formula	space group	system	method	remark	result
amorphous Ti<sub>0.6</sub>Sc<sub>0.4</sub>O<sub>1.8</sub>/GaN interface	-	-	ML-r2SCAN with hybrid band edges	a learned potential made the glass; this method failed a lab check	electron barrier 0.90 eV
bilayer Pt2TlSe3	-	-	ML-r2SCAN+rVV10	this method failed a lab check	work of separation 0.478 J/m²
Ba<sub>2</sub>P<sub>2</sub>S<sub>6</sub>	#14	H substituting for S, Δμ at the growth limit of lowest defect ΔH<sub>f</sub>	ML-r2SCAN+rVV10 with HSE06 band edges	further charges may be stable	formation energy with Fermi level in mid gap 1.62 eV
amorphous In10S90	-	-	ML-r2SCAN with HSE06's shift	a learned potential made the glass; this method failed a lab check	predicted Tauc gap 2.10 eV
Ag2GeAs12S10O2	P21/c	(031) surface, from the bulk band edges	ML-r2SCAN+rVV10	-	ionization energy 5.65 eV
(01-12) TcK<sub>2</sub>F<sub>6</sub> surface	#164	from the bulk band edges	ML-HSE06	-	ionization energy 7.95 eV
Sr<sub>2</sub>SiS<sub>4</sub>	#62	I substituting for S	ML-HSE06	further charges may be stable	transition level above valence band (+1/0) 2.85 eV
Mn<sub>3</sub>GeCl<sub>8</sub>	#166	-	ML-r2SCAN+U+rVV10	-	hole mass 3.5 m_e